Approximate values from a learned model for possibly hypothetical materials (not simulated directly).

At the ML-r²SCAN+rVV10 with HSE06 band edges level, a C2/m Ga₄GeO₈(001)/F4̄3m AlSb(110) junction shows a valence offset (film less substrate) of -3.3 eV.

According to ML-r²SCAN+rVV10 with HSE06 band edges, P-3m1 BaMg2P2(10-11) on C2/m Ga2O3(100) has a valence offset (film less substrate) of 3.4 eV.

At the ML-r²SCAN+rVV10 with HSE06 band edges level, a Pm3̄m SrZrO₃(110)/R3̄c LaAlO₃(101̄4) junction shows a valence offset (film less substrate) of -0.1 eV.

At the ML-r²SCAN+rVV10 with HSE06 band edges level, a Fm3̄m CdO(100)/P4̄3m Cu₃TaS₄(100) junction shows a valence offset (film less substrate) of 0.0 eV.

According to ML-r²SCAN+rVV10 with HSE06 band edges, a Pm3̄m PbTiO₃(110)/Fm3̄m PbTe(110) junction has a valence offset (film less substrate) of -1.9 eV.

According to ML-r²SCAN+rVV10 with HSE06 band edges, an Ia3̄ Pr₂O₃(110)/I4̄2d AgAlSe₂(110) junction (remark: 4f levels left out) has a valence offset (film less substrate) of -1.6 eV.

At the ML-r²SCAN+rVV10 with HSE06 band edges level, a Pnma CaZrO₃(001)/C2/c CaAl₄O₇(111̄) junction shows a valence offset (film less substrate) of 0.0 eV.

At the ML-r²SCAN+rVV10 with HSE06 band edges level, a P6₃/mmc BaAgP(101̄2)/P4₂/mnm SnO₂(100) junction shows a valence offset (film less substrate) of 3.5 eV.

At the ML-r²SCAN+rVV10 with HSE06 band edges level, a Pnma BaCO₃(101)/P4₃2₁2 ZnBi₂(001) junction, lattice match 2 shows a valence offset (film less substrate) of -2.9 eV.

According to ML-r²SCAN+rVV10 with HSE06 band edges, a Fm3̄m RbF(100)/P6₃mc CdSe(101̄0) junction has a valence offset (film less substrate) of -3.1 eV.

According to ML-r²SCAN+rVV10 with HSE06 band edges, a Fm3̄m Ba₂MgWO₆(111)/P3̄m1 CaMg₂As₂(0001) junction has a valence offset (film less substrate) of -3.4 eV.

According to ML-r²SCAN+rVV10 with HSE06 band edges, a Fd3̄m Si(100)/F4̄3m ZrCoBi(100) junction has a valence offset (film less substrate) of 0.4 eV.

According to ML-r²SCAN+rVV10 with HSE06 band edges, a P4̄m2 Si₃Ge(112) [diamond structure (110)]/Pnma SrZrO₃(010) junction has a valence offset (film less substrate) of 3.5 eV.

According to ML-r²SCAN+rVV10 with HSE06 band edges, a P4₂/mnm MgH₂(101)/P6₃mc InN(0001)A junction has a valence offset (film less substrate) of -1.2 eV.

At the ML-r²SCAN+rVV10 with HSE06 band edges level, Pnnm RuP2(010) on P21/c Bi2O3(010), fit 2 shows a valence offset (film less substrate) of 1.0 eV.

According to ML-r²SCAN+rVV10 with HSE06 band edges, a P6₃/mmc MoS₂(0001)/F4̄3m GaN(110) junction has a valence offset (film less substrate) of 0.8 eV.